Estimated by a model fitted to DFT

formula, space group, system, method, remark, result
sapphire (Al2O3), -, Ga_Al–Na_i pair, estimated HSE06 hybrid DFT, shallow levels aren't counted, transition level above valence band (+1/-1) 6.71 eV
alpha-quartz GeO2, P3121, In on Ge's site next to Lu on Ge's site, surrogate HSE06 hybrid DFT, -, binding energy (positive if they attract) (In_Ge(-1) + Lu_Ge(-1) → In_Ge–Lu_Ge(-2)) -0.83 eV